Approximate values from a learned model for materials that may not exist (not simulated directly):

Pmc21 AlGaN2(100) [wurtzite (11-20)] on P63/mmc ScAl3C3(0001) by ML-r²SCAN+rVV10 with HSE06 band edges -> VBO (AlGaN2 relative to ScAl3C3) -2.85 eV